Values estimated by a neural network for real and hypothetical materials (not simulated directly).

Calculations on K₉LaIr₆ClO₁₉ in P4/nmm with ML-r2SCANh (remark: without LO-TO splitting) yield a top optical phonon of 815 cm-1.
Calculations on the yttrium rhodium tungsten oxide YRhW₃O₁₂ in Pbcn with ML-r2SCANh (remark: without LO-TO splitting) yield a top optical phonon of 1062 cm-1.
With ML-r2SCAN meta-GGA, we obtain for the aluminum indium hydride AlInH₆ in Cm (remark: without LO-TO splitting) a top optical phonon of 2134 cm-1.
With ML-HSE06+D3, we obtain for KHfAg₆SbS₇ in P2₁/m (remark: without LO-TO splitting) a top optical phonon of 376 cm-1.
Calculations on the aluminum molybdenum oxide Al₂MoO₆ in C2/c with ML-PBEsol+U (remark: without LO-TO splitting) yield a top optical phonon of 986 cm-1.
Calculations on Ba₂TaNi₂Ir₂O₁₁ in P3m1 with ML-r2SCAN+U (remark: without LO-TO splitting) yield a top optical phonon of 782 cm-1.
With ML-r2SCAN meta-GGA, we obtain for Cs2ZrB2As4 in Ibam (remark: without LO-TO splitting) a top optical phonon of 747 cm-1.
With ML-r2SCAN meta-GGA, we obtain for Gd3Cu3Sb4 in I-43d (remark: without LO-TO splitting) a top optical phonon of 195 cm-1.
With ML-r2SCAN meta-GGA, we obtain for the magnesium silver phosphide MgAg₂P in Pnma (remark: without LO-TO splitting) a top optical phonon of 324 cm-1.
Calculations on the rubidium lanthanum fluoride Rb₃La₂F₁₄ in P2₁/c with ML-r2SCAN meta-GGA (remark: without LO-TO splitting) yield a top optical phonon of 542 cm-1.
Calculations on the strontium tantalum oxide Sr₃Ta₁₆O₂₃ in Cmmm with ML-r2SCAN meta-GGA (remark: without LO-TO splitting) yield a top optical phonon of 717 cm-1.
With ML-r2SCAN meta-GGA, we obtain for the sodium tantalum vanadium sulfide Na₃TaV₂S₆ in P6₃/mmc (remark: without LO-TO splitting) a top optical phonon of 385 cm-1.
With ML-HSE06 hybrid DFT, we obtain for CsGeIO₆ in P312 (remark: without LO-TO splitting) a top optical phonon of 746 cm-1.
With ML-r2SCAN meta-GGA, we obtain for the bismuth platinum niobium oxide BiPtNbO₆ in P1̄ (remark: without LO-TO splitting) a top optical phonon of 785 cm-1.
Calculations on RbGd₇Cr₇Ga₁₄HO₄₃ in P1̄ with ML-r2SCAN meta-GGA (remark: without LO-TO splitting) yield a top optical phonon of 1072 cm-1.
Calculations on BaRuTeO₆ in P312 with ML-r2SCAN meta-GGA (remark: without LO-TO splitting) yield a top optical phonon of 672 cm-1.
Calculations on SiAs₄Se₈ in P4̄ with ML-r2SCAN+rVV10 (remark: without LO-TO splitting) yield a top optical phonon of 421 cm-1.
Calculations on CsGaS2 in C2/c with ML-r2SCAN meta-GGA (remark: without LO-TO splitting) yield a top optical phonon of 391 cm-1.
With ML-r2SCAN+rVV10, we obtain for Ga4GeS4 in I-4 (remark: without LO-TO splitting) a top optical phonon of 365 cm-1.
With ML-HSEsol, we obtain for Ba2HgO2I2 in C2/m (remark: without LO-TO splitting) a top optical phonon of 589 cm-1.
Calculations on CaMg2In3Ga3Te12 in P-1 with ML-r2SCAN+rVV10 (remark: without LO-TO splitting) yield a top optical phonon of 264 cm-1.
Calculations on In₂SbSe₃ in P3̄m1 with ML-r2SCAN+rVV10 (remark: without LO-TO splitting) yield a top optical phonon of 186 cm-1.
Calculations on Pb3Ga2Te6 in C2 with ML-r2SCAN+rVV10 (remark: without LO-TO splitting) yield a top optical phonon of 203 cm-1.
Calculations on the calcium zinc nitride Ca₂ZnN₂ in I4/mmm with ML-r2SCAN meta-GGA (remark: without LO-TO splitting) yield a top optical phonon of 704 cm-1.
With ML-r2SCAN+rVV10, we obtain for CuCa(OH)₃Cl in P2₁/m (remark: without LO-TO splitting) a top optical phonon of 3775 cm-1.
Calculations on the titanium molybdenum aluminum carbide TiMo₂AlC₂ in P6₃/mmc with ML-r2SCAN meta-GGA (remark: without LO-TO splitting) yield a top optical phonon of 710 cm-1.
With ML-r2SCAN meta-GGA, we obtain for Ge3Se5 in P-3m1 (remark: without LO-TO splitting) a top optical phonon of 274 cm-1.
Calculations on SnSi₃S₄ in R3 with ML-r2SCANh (remark: without LO-TO splitting) yield a top optical phonon of 534 cm-1.
Calculations on the magnesium nickel manganese oxide Mg₁₄NiMnO₁₆ in P4/mmm with ML-r2SCAN+U (remark: without LO-TO splitting) yield a top optical phonon of 625 cm-1.
Calculations on B₄H₇CuAlO₅ in Pc with ML-r2SCAN+rVV10 (remark: without LO-TO splitting) yield a top optical phonon of 2923 cm-1.
With ML-HSEsol, we obtain for the thallium indium tin selenide TlInSn₂Se₆ in Cc (remark: without LO-TO splitting) a top optical phonon of 263 cm-1.
With ML-HSE06 hybrid DFT, we obtain for the thorium titanium oxide Th₇TiO₁₆ in P1̄ (remark: without LO-TO splitting) a top optical phonon of 713 cm-1.